## Ba₆Ir₃Rh₉Au₂ [R3̄m]
ML-DFT-r2SCAN results
estimated bandgap: 0.00 eV